ML estimates for known or invented materials (not calculations)

[ML-r2SCAN] Sn12SrRb10 (#45): polaron binding energy E_pol (electron) = 15 meV
[ML-r2SCAN] Ir3Mo2C2 (#12): Im ε_inter at ħω = 2 eV = 31.7
[ML-r2SCAN] Li2MnTaS4 (P3): spin polarization at the Fermi level = -82 %
[ML-r2SCAN] NiScLaAs2 (#186): R(450 nm) = 40.7 %